These calculated values have been blurred a little, so none is exact

Q: What does approximate HSE06 give for a complex of a vacancy left by a missing O atom and a vacancy left by a missing O atom at nearest-neighbour separation in rutile GeO2?
A: The neutral complex dissociation energy is 0.99 eV.